A fitted model's guesses for real and hypothetical materials.

ML-DFT-HSE06 gives Mg2OS (space group Pmmn) a high-frequency dielectric constant ε∞ of 4.1.
ML-DFT-r2SCAN gives BaHg2As2 (space group P-3m1, No. 164) a clamped-ion permittivity ε∞ computed with the r2SCAN functional of 18.
ML-r2SCANh gives Ba4Ta2O9 (space group P63/m) a high-frequency dielectric constant ε∞ of 3.5.
ML-DFT-HSE06 gives SrPtH3 (space group C2/c, No. 15) a high-frequency dielectric constant ε∞ of 6.2.
ML-DFT-r2SCAN predicts that NiZnO2 (space group R-3m, No. 166) has a high-frequency dielectric constant ε∞ of 5.2.
ML-DFT-HSE06 predicts that Sr3AcLaSi8P16 (space group P2_12_12_1, No. 19) has a high-frequency dielectric constant ε∞ of 9.
ML-DFT-r2SCAN gives C13H12N4O4 (space group P2_1, No. 4) a high-frequency dielectric constant ε∞ of 3.1.
ML-DFT-HSE06 gives NaGdTiO4 (space group P-42_1m, No. 113) a high-frequency dielectric constant ε∞ of 3.9.
ML-DFT-r2SCAN predicts that Cs3Mg4B12H21 (space group P2_1, No. 4) has a high-frequency dielectric constant ε∞ of 2.9.
ML-HSE06, on the structure from r2SCANh predicts that Mg14CdPbO16 (space group P4/mmm, No. 123) has a high-frequency dielectric constant (HSE06) of 3.5.
ML-DFT-r2SCAN predicts that BaNa2Ca2Si3O10 (space group P-43m, No. 215) has a high-frequency dielectric constant ε∞ of 2.7.
ML-DFT-r2SCAN predicts that CaH2P2O7 (space group C2/c, No. 15) has a high-frequency dielectric constant ε∞ of 2.4.
ML-DFT-HSE06 predicts that Ca2NdTaO6 (space group Pc, No. 7) has a high-frequency dielectric constant ε∞ of 3.8.
ML-DFT-r2SCAN gives ScAlCTe (space group P4_1, No. 76) a high-frequency dielectric constant ε∞ of 9.
ML-DFT-r2SCAN predicts that Gd2VO4(PO4) (space group I-4m2, No. 119) has a high-frequency dielectric constant ε∞ of 3.6.
ML-DFT-HSE06 gives Cs2NaBiF6 (space group Fm-3m, No. 225) a high-frequency dielectric constant ε∞ of 2.3.